Zn<sub>5</sub>Pt<sub>3</sub>La [P4/mmm]; ML-r2SCAN; B<sub>0</sub> 119 GPa
Ca<sub>4</sub>C<sub>2</sub>O [Imma]; ML-r2SCAN; B<sub>0</sub> 52 GPa
ZnAu<sub>2</sub>Cu<sub>2</sub> [C2/m]; ML-r2SCAN; B<sub>0</sub> 147 GPa
titanium nickel stannide [F-43m]; ML-r2SCAN; B<sub>0</sub> 136 GPa
Ru<sub>3</sub>Mg [R-3m]; ML-r2SCAN; B<sub>0</sub> 200 GPa
Sr3CdTc3IrO12 [P-1]; ML-r2SCAN; B<sub>0</sub> 191 GPa
Th<sub>2</sub>YN<sub>3</sub> [P-3m1]; ML-r2SCAN; B<sub>0</sub> 178 GPa
Yb<sub>2</sub>AsN [Pmc2<sub>1</sub>]; ML-r²SCAN+rVV10; B<sub>0</sub> 83 GPa